Estimated by a model fitted to DFT

Task: estimate the estimated r²SCAN result for vanadium hopping between interstitial positions in rhombohedral LaAlO₃ (q = +5).
Answer: migration barrier 2.46 eV